crystal, space group, system, method, result
Pa₃Ta₁₂V₃In₈C₂, "R3m, No. 160", -, ML-r2SCAN, "ε″ (interband, 0.5 eV) 63"
HfCa2Zn, P4/mmm, -, ML-r2SCAN, lowest principal unscreened plasma frequency 2.4 eV
TlCr₃S₅, "C2/m, No. 12", T/K = 300, ML-r2SCAN+rVV10, κ-weighted median phonon relaxation time 4.0 ps
SrPd₄Fe₂, "P4₂/nmc, No. 137", -, ML-r2SCAN, ρ × λ (worst axis) 23 ×10⁻¹⁶ Ω m²
HgBeS₂, "Pmn2₁, No. 31", -, ML-r2SCAN and r2SCAN+rVV10, electronic part of the polarisability (α_el) 12 Å³ per formula unit
Y₄Tc₂FeAl₂Ga₆, "Cmmm, No. 65", -, ML-r2SCAN, cohesive energy per atom 4.4 eV atom⁻¹
Sc₂₃Cd₃Te₁₁Pb, "C2/m, No. 12", -, ML-r2SCAN+rVV10, product of resistivity and mean free path 43 ×10⁻¹⁶ Ω m²
VMnNiIr, "Pmmm, No. 47", -, ML-r2SCAN, wavelength of the reflectance dip 539 nm